AgInSeS (No. 33) was studied in ML-DD-r²SCANH with spin-orbit coupling, where its predicted electronic band gap equals 1.52 eV.
Within ML-DFT (r2SCAN), amorphous Al2O3 with a largely disordered PbTi metal gate (remark: a learned potential made the glass; this method failed a lab check) is found to have an effective workfunction Φ_eff of 3.80 eV.
Within ML-r²SCAN+rVV10 with HSE06 band edges, P4/nmm LaOF(100) on Pm-3m BaSnO3(110) is found to have a valence-band edge of LaOF above that of BaSnO3 of 0.55 eV.
Within ML-r²SCAN+rVV10, AuTeSe (No. 29) is found to have a shear modulus μ of 14.7 GPa.
a TiAl contact on GaN(0001) was studied in ML-DFT (r2SCAN), where its interfacial energy equals -1.76 J/m^2.
Within ML-HSE06+SOC, the InxGa1−xN (x = 0.1875)/AlxGa1−xN (x = 0.125) heterojunction on GaN(0001) (remark: this method failed a lab check) is found to have a conduction-band edge of Al0.125Ga0.875N above that of In0.1875Ga0.8125N of 0.67 eV.
Within ML-DFT (r2SCAN), CaTi2WO8 (No. 6) is found to have an electron band mass of 1.56 m₀.
BaLa2In2O7 (No. 55) was studied in ML-DFT (r2SCAN) (remark: without LO-TO splitting), where its highest Γ-point phonon frequency equals 653 cm⁻¹.
Within ML-r²SCAN+rVV10, amorphous La41Ti32Zr27 oxide (remark: a learned potential made the glass) is found to have a mass density (ρ) of 5.41 g/cc.
The (21-30) surface of Sc3Ni2Ga3 (P-62m) was studied in ML-DFT (r2SCAN), where its surface energy equals 1.52 J/m^2.
Within ML-DFT (r2SCAN), the interchange of one Y atom and one Mn atom in Mn17 Y1 Zr1 (P1, no. 1) (charge: 0) is found to have a site-exchange energy for two neighboring atoms of 1.25 eV.
Within ML-r²SCAN+U, SrCa3Mn2O8 (No. 99) is found to have a formation energy from the elements of -2.77 eV/atom.
Within ML-DFT (r2SCAN), Ca2Cu6Ni2Pd2Pt7 (No. 156) is found to have a predicted electronic band gap of 0.00 eV.
La3AsN (No. 221) was studied in ML-r²SCAN+rVV10, where its bulk modulus K equals 85 GPa.
La2PdSc3Ga4 (No. 115) was studied in ML-DFT (r2SCAN), where its predicted electronic band gap equals 0.00 eV.
Within ML-DFT (r2SCAN), the (010) surface of Al9Si2O16(BO3) (Cm) is found to have an IP of 6.60 eV.